Machine-learning estimates, not calculations

{"formula": "La(111)/TiAl-terminated Ti₃AlC(001) interface", "xc": "estimated r²SCAN+rVV10", "remark": "this method has passed no lab check, and failed one on pairs that react", "work of separation W_sep [J/m2]": 2.18}
{"formula": "Pm-3n V3Si(100) on Fm-3m HfC(100)", "xc": "estimated r²SCAN+rVV10", "work of separation W_sep [J/m2]": 3.52}
{"formula": "orthorhombic perovskite YScO₃(100)/cubic Mg₂Si(110) stack", "xc": "estimated r²SCAN+rVV10", "work of separation W_sep [J/m2]": 1.26}
{"formula": "Na(110) on CaO(110) (rock salt structure)", "xc": "estimated r²SCAN+rVV10", "remark": "this method failed a lab check: a work of adhesion's change between two substrates", "work of separation W_sep [J/m2]": 0.84}
{"formula": "Pnma NiGe(001) on Fm-3m HfO2(110)", "xc": "estimated r²SCAN+rVV10", "remark": "this method failed a lab check: work of separation", "work of separation W_sep [J/m2]": 1.06}
{"formula": "P42/mnm Ti2N(110) on Fm-3m VN(100)", "xc": "estimated r²SCAN+rVV10", "work of separation W_sep [J/m2]": 3.97}
{"formula": "PbFCl-type LaSF(001)/tetragonal GeO₂(100) stack", "xc": "estimated r²SCAN+rVV10", "work of separation W_sep [J/m2]": 0.3}
{"formula": "hexagonal YCu₅(101̄0)/CaF2-type NiSi₂(111) stack", "xc": "estimated r²SCAN+rVV10", "work of separation W_sep [J/m2]": 2.72}